Estimates, from a fitted model

# ML-estimated thermal conductivity [W/(cm K)]
CdCl1.68F0.32 0.0138
ordered Cs0.5Rb2.5As 0.00476
ordered Cs0.5Na1.5Se 0.0131
CdAl10O16 0.070
Se0.08S0.92F6 0.0136
YHSe0.96S0.04 0.0353
Cs15NaGa9BiSe23 0.00497
ZrRhBi (F-43m) 0.091
Rb4Cs2Br8Pb 0.00327
In0.3Al1.7ZnS4 (Fd-3m) 0.0278
ordered Cs1.5Na0.5Te 0.0058
LiY0.39Lu0.61F4 0.0410
SrOsF6 0.0141
Fe0.4Yb1.6Si2O7 0.0435
Ce6Sn4S17 0.0092
Sr3Zn2Si4O13 0.0232
Zn4Ga6Pb3O16 0.0244
CsNa2Sm2SbS6 0.0068
Gd3In5O12 0.058
MgScHO3 0.057
Ba2YbZn2Sb6 0.0155
V2GeSe5 0.0176
GeInSe3 (R-3) 0.0149
LiIn0.6Ga0.4S2 (Pna21) 0.0466